formula  space group  case  theory  remark  result
Ba4SbAsO  #107  K on the Ba site, at the chemical potential limit most favorable to the defect  ML-r2SCAN+rVV10 with HSE06 band edges  further charges may be stable  formation energy ΔE_f with the Fermi level at the center of the bandgap 0.10 eV
YIn2Cu3O6  #1  Br on the O site, at the chemical potential limit most favorable to the defect  ML-r2SCAN with HSE06 band edges  further charges may be stable  formation energy ΔE_f with the Fermi level at the center of the bandgap 2.21 eV
In6MoO12  R-3  Bi on In's site  an ML model of the study of a defect (r2SCAN, against HSE06's band edges)  further charges may be stable  defect formation enthalpy at mid-gap E_F under the growth conditions most favourable to the defect 0.17 eV
behierite (TaBO4)  -  F on the O site  an ML model of the study of a defect (r2SCAN, against HSE06's band edges)  further charges may be stable  defect formation enthalpy at mid-gap E_F under the growth conditions most favourable to the defect -0.09 eV
HfO2  P42/nmc  Fe on Hf's site, in the growth that favours it most  ML-r2SCAN with HSE06 band edges  further charges may be stable  formation energy ΔE_f with the Fermi level at the center of the bandgap 0.23 eV
Y3AsO6  #148  Y vacancy, at the chemical potential limit most favorable to the defect  ML-r2SCAN with HSE06 band edges  further charges may be stable  formation energy ΔE_f with the Fermi level at the center of the bandgap -0.40 eV
C12H22O2  P21  N on O's site, in the growth that favours it most  ML-r2SCAN with HSE06 band edges  further charges may be stable  formation energy ΔE_f with the Fermi level at the center of the bandgap 1.96 eV
La2MgTiO6  P21/c  Fe on Ti's site, in the growth that favours it most  ML-r2SCAN with HSE06 band edges  further charges may be stable  formation energy ΔE_f with the Fermi level at the center of the bandgap -0.08 eV